# A fitted model's guesses

When orthorhombic Zn2PO3N (001) (Pnma, no. 62) is calculated with ML-DFT-r2SCAN, the estimated E_gap at the surface is 2.8 eV.
When Ti6Ga2Be (P-62m) is calculated with ML-DFT-r2SCAN, the plasma frequency along the direction where it is lowest is 1.5 eV.
When monoclinic Tl2SnSeS (P21/m, no. 11) is calculated with ML-r²SCAN+rVV10, the hole effective mass along the c axis is 0.4 mₑ.
We ran ML-DFT-r2SCAN on trigonal Ba9Ca3Be2Ge4O22 (P312, no. 149) and found that its estimated band-gap deformation potential dE_g/d ln V is -4.5 eV.
When AgMg(110) on LiTaO3(11−20) (lithium niobate structure) is calculated with ML-r²SCAN+rVV10, the separation between the metal and substrate slabs is 1.7 Å.
We ran ML-r²SCAN+rVV10 on P-3m1 Ni2In3(10-10) on P-3m1 ZrSe2(0001) and found that its shortest interatomic distance across the interface is 2.4 Å.
We ran ML-DFT-r2SCAN on tetragonal Co4Cu2Ga2N (P4/mmm, no. 123) and found that its E is 217 GPa.
When monoclinic AgMoPO6 (P21/c, no. 14) is calculated with ML-r²SCAN shifted to the HSE06 gap, the Δn at 589 nm is 0.14.
When orthorhombic Tm6B16Al7 (Cmc21, no. 36) is calculated with ML-DFT-r2SCAN, the product of electrical resistivity ρ and carrier mean free path λ is 33 ×10⁻¹⁶ Ω m².
When orthorhombic LaRh5Sb2 (Immm, no. 71) is calculated with ML-DFT-r2SCAN, the abs. cross section per particle volume (small sphere in water, 400–700 nm) is 17 μm²/μm³.
When AgCoAs (I4/mmm) is calculated with ML-DFT-r2SCAN, the unscreened Drude plasma frequency ħω_p is 4.1 eV.
We ran ML-r²SCAN shifted to the HSE06 gap on monoclinic Ba2Na3Ce2YSe10 (Cm, no. 8) and found that its Abbe number is 6.
We ran ML-DFT-r2SCAN on monoclinic MnCoRu2As8 (P2/m, no. 10) and found that its E is 226 GPa.
When tetragonal La6Sc2Al (P42/mnm, no. 136) is calculated with ML-DFT-r2SCAN, the theoretical density is 5.3 g/cm³.
When monoclinic Sc2Bi4O9 (201) (C2, no. 5) (from the bulk band edges) is calculated with ML-DFT-r2SCAN, the electron affinity χ is 2.8 eV.
We ran ML-DFT-r2SCAN on scheelite-type SrCrO4 (110) and found that its occupied surface-state level above the bulk VBM is 0.38 eV.